ML-DFT-r2SCAN gives amorphous Sb50Al35Y15 oxide (remark: a learned potential made the glass) an estimated gap with tail states of 3.01 eV.

ML-DFT-HSE06 gives Ba2RaSr3F12 (No. 143) an estimated band gap of 8.64 eV.

ML-DFT-r2SCAN predicts that crystalline TiZr deposited on a-ZrO2, with 4.5 interfacial O atoms per nm² (remark: a learned potential made the glass; this method failed a lab check) has an effective work function of 3.51 eV.

ML-r²SCAN+rVV10 with HSE06 band edges gives Re(10-10) [P63/mmc] on top of LaRhO3(110) [Pnma] (remark: this method failed a lab check) an electron barrier of 0.73 eV.

ML-DFT-r2SCAN gives Ti4AuAl11 (No. 139) a plasma frequency of 3.40 eV.

ML-r²SCAN+rVV10 predicts that Ba2CaWO6(112) [I4/m] on Y2O3(110) [Ia-3] (remark: this method failed a lab check) has a work of separation of 1.52 J/m².

ML-DFT-r2SCAN gives Gd(HCO2)3 (No. 160) a static dielectric constant of 7.0.

ML-DFT-r2SCAN gives Au and Si on each other's sites in Au2SiO3 (P212121) (charge: 0) an energy to exchange two nearby atoms of 5.53 eV.